Surrogate-model predictions

cubic LaMg(110) on top of orthorhombic La2TiO5(001) was studied in ML-estimated r2SCAN+rVV10 (remark: this method failed a lab check: work of separation), where its interfacial work of separation equals 1.9 J m-2.